Neural-network predictions for possibly hypothetical materials (not simulated directly):

According to ML-r2SCAN+rVV10, K2Al4GeSiAs2 (P3m1) has a heat of formation of -0.40 eV atom⁻¹.
According to ML-r2SCAN+rVV10, a (102)-oriented surface of CuZn2GaSe4 (I-42m) has a surface energy of 0.58 J/m^2.